Task: estimate the ML-r2SCAN+rVV10 with HSE06 band edges result for a film of RbMnF3(100) on BaSnO3(100).
Answer: valence offset (film less substrate) 0.32 eV

Task: estimate the ML-r2SCAN+rVV10 with HSE06 band edges result for a film of La2Pd2O5(110) on SiC(110) (F-43m), coincidence cell 4.
Answer: valence offset (film less substrate) -0.33 eV

Task: estimate the ML-r2SCAN+rVV10 with HSE06 band edges result for Pm-3m PbTiO3(100) on P42/mnm MnO2(100).
Answer: valence offset (film less substrate) 0.60 eV

Q: What does ML-r2SCAN+rVV10 with HSE06 band edges give for a film of BeO(10-10) on AlP(110)?
A: The valence offset (film less substrate) is -3.32 eV.

Q: What does ML-r2SCAN+rVV10 with HSE06 band edges give for P-421m BaSe3(100) on F-43m InN(111)B?
A: The valence offset (film less substrate) is 0.54 eV.

Q: What does ML-r2SCAN+rVV10 with HSE06 band edges give for a film of SrGeTeO6(0001) on LaSeF(10-12), coincidence cell 2?
A: The valence offset (film less substrate) is -2.80 eV.

Task: estimate the ML-r2SCAN+rVV10 with HSE06 band edges result for a film of MgB7(001) on LiZnN(110).
Answer: valence offset (film less substrate) 0.35 eV

Task: estimate the ML-r2SCAN+rVV10 with HSE06 band edges result for a film of AgBr(111) on TeO2(110).
Answer: valence offset (film less substrate) 1.02 eV

Q: What does ML-r2SCAN+rVV10 with HSE06 band edges give for a film of K3As(0001) on SrSi6N8(100)?
A: The valence offset (film less substrate) is 2.21 eV.

Q: What does ML-r2SCAN+rVV10 with HSE06 band edges give for a film of LuPO4(100) on hexagonal GaN(0001)B, coincidence cell 2?
A: The valence offset (film less substrate) is -2.01 eV.

Q: What does ML-r2SCAN+rVV10 with HSE06 band edges give for a film of ZrSe3(001) on Mg2Sn(111), coincidence cell 2?
A: The valence offset (film less substrate) is -0.81 eV.

Q: What does ML-r2SCAN+rVV10 with HSE06 band edges give for a film of BiInO3(010) on PdSe(001)?
A: The valence offset (film less substrate) is -1.39 eV.

Q: What does ML-r2SCAN+rVV10 with HSE06 band edges give for a film of Cu3NbSe4(100) on SrHCl(001)?
A: The valence offset (film less substrate) is 1.55 eV.

Q: What does ML-r2SCAN+rVV10 with HSE06 band edges give for a film of BaSiO3(001) on Ba2ZnN2(101)?
A: The valence offset (film less substrate) is -3.50 eV.

Task: estimate the ML-r2SCAN+rVV10 with HSE06 band edges result for a film of RbBr(100) on Rb2S(110).
Answer: valence offset (film less substrate) -2.27 eV

Task: estimate the ML-r2SCAN+rVV10 with HSE06 band edges result for a film of BeO(10-10) on AlSb(110).
Answer: valence offset (film less substrate) -4.42 eV